Estimates, from a fitted model

Columns: ML-estimated band gap [eV]; ML-estimated bulk modulus B [GPa]; ML-estimated formation enthalpy [eV per atom]
NaBi0.95Sb0.05O3 = 2.57 63 -1.31
Ba2InAsS5 = 2.61 42.0 -1.39
SrAg2W0.99Pd0.01S4 = 1.71 43.4 -0.88
Ba2Si2O7 = 6.40 70 -3.29
Rb2InFeW3O10 = 1.27 111 -2.09
KBi0.2PPb0.8S4 = 2.23 20.8 -0.71
Cu8SnS6 = 1.24 72 -0.31
RbPr2Te5Cu0.6Ag2.4 = 1.13 33.9 -1.02
CsSrSb = 1.52 18.2 -0.92
CaAl2Te4 = 2.08 28.2 -0.95
TlHgBiS3 = 1.59 29.5 -0.33
Sr0.09Ca2.91AsN = 1.49 65 -1.24
BiSeCl = 1.52 30.0 -0.67
SmIO = 4.35 38.2 -2.99
Bi2Mn2O7 = 1.15 127 -1.61
Na0.95Li0.05V4O10 = 2.03 65 -2.39
Na2Bi4Se4O19 = 3.59 71 -1.17
BaInGaS4 = 3.49 35.7 -1.37
LiAg3TiTe4 = 1.36 27.3 -0.48
ZnCu2NiSnS5 = 1.34 71 -0.55
P2RuO7 = 1.86 47.8 -2.01
Zn1.78Cd1.22P2 = 1.04 69 -0.29
LaLiTeS = 2.29 44.4 -1.85
Cs2HfBr6 = 4.20 12.6 -1.98
In1.83Sn0.17O3 = 3.71 174 -1.89
ZnGeSb2 = 0.54 57 -0.08
Ba4ErCl11 = 7.19 32.4 -2.88
FeTeI = 1.20 22.0 -0.25
C0.99Se0.01 = 4.60 373 0.01
cubic Rb0.8K0.2F (Fm-3m, #225) = 9.95 28.7 -2.89
LiGaSe1.92O0.08 = 3.13 43.5 -1.08
Er0.2Dy0.8ClO = 5.56 82 -3.42